Approximate values from a learned model for materials that may not exist (not first-principles results):

BaMg2(AsO4)2(14-50) (#148), from the bulk band edges by ML-r²SCAN -> ionization potential (IP) 7.92 eV
BaMg2(CO3)2F2(111) (#63), from the bulk band edges by ML-HSE -> ionization potential (IP) 7.72 eV
Ca16Fe8O23 (P-1), (1-10) surface, from the bulk band edges by ML-HSE -> ionization potential (IP) 3.41 eV
Bi(SO4)Cl (P21/c), (100) surface, from the bulk band edges by ML-HSE -> ionization potential (IP) 9.06 eV
Be4Te3S (P-4m2), (001) surface, from the bulk band edges by ML-r²SCAN -> ionization potential (IP) 5.30 eV
ordered TlI0.8Cl0.2(103) (#79), from the bulk band edges by ML-r2SCAN+rVV10 -> ionization potential (IP) 5.61 eV
La2CuO4(001) (#138), from the bulk band edges by ML-HSE -> ionization potential (IP) 5.82 eV
Ba3Al4O9(100) (#2), from the bulk band edges by ML-HSE -> ionization potential (IP) 5.67 eV